Machine-learning estimates, not calculations

P21/c TaON(111) on P2/c GdTaO4(11-1); surrogate r²SCAN+rVV10; work of separation: 2.37 J/m²